Neural-network predictions for real and hypothetical materials.

Calculations on the (110) surface of La3SC [Pm-3m] with ML-r2SCAN yield a surface formation energy of 0.7 J/m².
With ML-r²SCAN+rVV10, we obtain for CoRhSe2 [P-4m2] a bulk modulus K of 48 GPa.
With ML-r²SCAN with HSE06 band edges, we obtain for a NbSn2/4H-SiC(0001) Schottky junction (remark: this method failed a lab check) an n-type SBH of 0.9 eV.
Calculations on the V_Bi× defect in Bi3Te2Cl2 [C2/m] (Bi-rich) with ML-r²SCAN+rVV10 yield a formation energy E_f of -0.4 eV.
With ML-r²SCAN+rVV10 with HSE06 band edges, we obtain for Pt3Sn(111) on Ga2O3(11−20) (corundum structure) an n-type SBH of 1.0 eV.
Calculations on a-SiO2-Ta2O5-Al2O3 (molar ratio 64.9:27.7:7.4) with ML-HSE06 (remark: a learned potential made the glass) yield an estimated band gap Eg including band-tail states of 5.0 eV.
With ML-r2SCAN, we obtain for a dilute Si impurity in Sn [I4_1/amd] a solution energy relative to the elemental solute of 0.9 eV.
With ML-r2SCAN, we obtain for the (001) surface of Ti4Si3Sn5 [P-4m2] a WF of 4.5 eV.
With ML-r2SCAN, we obtain for BiOs on amorphous SiO2 (remark: a learned potential made the glass) an unrelaxed Wad of 0.0 J/m².
With ML-r2SCAN, we obtain for ordered Zr0.25Ti0.25Hf0.5 [P4/mmm] a bulk resistivity at room temperature of 56 μΩ·cm.
Calculations on V3Se5 [P-1] with ML-r2SCAN yield an estimated E_gap of 0.0 eV.
Calculations on ZnAlNOF6 [C2/m] with ML-r2SCAN yield a bulk modulus K of 51 GPa.
With ML-r2SCAN, we obtain for the (101) facet of Fe3Mo3P2N [Pmm2] a WF of 4.3 eV.
Calculations on the In0.5625Al0.3125Ga0.125As/InGaAs (In content 31.25%) heterojunction, pseudomorphic on InAs(110) with ML-HSE06 + SOC (remark: this method failed a lab check) yield a band offset VBM(In0.5625Al0.3125Ga0.125As) − VBM(In0.3125Ga0.6875As) of -0.2 eV.
Calculations on an a-Zr0.7Y0.3O1.85 gate dielectric on GaN with ML-r²SCAN with hybrid band edges (remark: a learned potential made the glass; this method failed a lab check) yield an electron tunneling barrier of 1.4 eV.
Calculations on the ilmenite-type ZnTiO3(10−14)–Ni(001) interface with ML-r²SCAN+rVV10 with HSE06 band edges yield an n-type SBH of 1.5 eV.